ML estimates:

CuPd (110) on ThO2 (110) (fluorite type) | ML-r²SCAN+rVV10 with HSE06 band edges | electron barrier 3.56 eV
HgMg3TeSe3 (space group R3m) | ML-DD-r²SCANH with spin-orbit coupling | predicted band gap 1.67 eV
MnTiO3 (01-12) (R-3)/GaAs (111)B (F-43m) | ML-r²SCAN+rVV10 (remark: this method failed a lab check) | work of separation 1.04 J/m²
P63/mmc Sr(0001) on Fm-3m NaBr(100) | ML-r²SCAN+rVV10 with HSE06 band edges (remark: this method failed a lab check) | electron barrier 0.49 eV
Th20Co2Ni6Bi3O (space group P-6m2) | ML-r²SCAN | plasma frequency 2.11 eV
Cs3GaSe3 (space group C2/m), Se vacancy defect, in the growth that favours it most | ML-r²SCAN+rVV10 with HSE06 band edges (remark: further charges may be stable) | formation energy with Fermi level in mid gap 1.04 eV
MgZn3O4 (space group P6_3mc), (11-20) face | ML-RPBE | adsorption energy of N by RPBE 2.78 eV
CsHf11Bi3 (space group C2/m) | ML-r²SCAN+rVV10 | shear modulus 23.7 GPa
Ta3Si (space group Pnma) | ML-r²SCAN | formation energy -0.44 eV/atom
Ta2Se/SnS2 monolayer | ML-r²SCAN+rVV10 with HSE06 band edges (remark: this method failed a lab check) | electron barrier 0.20 eV
amorphous As35Ge9Se56 | ML-r²SCAN+rVV10 (remark: a learned potential made the glass) | formation energy -0.07 eV/atom
HfVGe4 (space group P-6) | ML-HSE | predicted band gap 0.00 eV
Na3CaOF3 (space group Pm-3m), native Ca interstitial | ML-r²SCAN with HSE06 band edges (remark: further charges may be stable) | transition level above valence band (0/-1) 4.48 eV
SrB2O4 (space group R-3c) | ML-r²SCAN+rVV10 | formation energy -2.94 eV/atom
SrCa3Be2O6 (space group C2/m), (131) surface | ML-r²SCAN | surface energy 0.76 J/m2
Hf7OsO16 (space group P1) | ML-HSE | predicted band gap 2.32 eV
amorphous ZrO2 covered by LuV, with 2 O/nm² at the interface | ML-r²SCAN (remark: a learned potential made the glass; this method failed a lab check) | effective work function 3.50 eV
HgAlF5 (space group P-1) | ML-r²SCAN | predicted band gap 3.37 eV
film of CaS (100) (Fm-3m) on CrN (100) (Fm-3m) | ML-r²SCAN+rVV10 with HSE06 band edges | valence offset (film less substrate) -1.27 eV
β-Fe2Mo3O12, neutral O vacancy defect, O-rich | ML-r²SCAN+U | formation energy 3.86 eV
amorphous Si75Ge19Al6 oxide | ML-r²SCAN with HSE06's shift (remark: a learned potential made the glass; this method failed a lab check) | predicted Tauc gap 6.02 eV
Nb5Si3 on top of InGaP2 (001) | ML-r²SCAN with HSE06 band edges (remark: this method failed a lab check) | electron barrier 0.78 eV
Al4GaCuSe4S4 (space group P-42m) | ML-r²SCAN | formation energy -0.98 eV/atom
RbSrAu3 (space group Cmcm), (1 5 0) face | ML-r²SCAN | surface energy 0.42 J/m2